ML-r²SCAN+rVV10 with HSE06 band edges gives an YZn(110) contact to ZrGeTe4(010) (remark: this method failed a lab check) an electron barrier of 0.21 eV.